Machine-learning estimates, not calculations

wurtzite ZnO, Te on O's site next to a vacancy of O; ML-estimated HSE06; stabilization energy of the pair in Te_O(0) + v_O(+2) → Te_O–v_O(+2): 0.58 eV
α-Al2O3, Cl on O's site next to Li on Al's site; ML-HSE06; binding energy of the neutral pair: 8.57 eV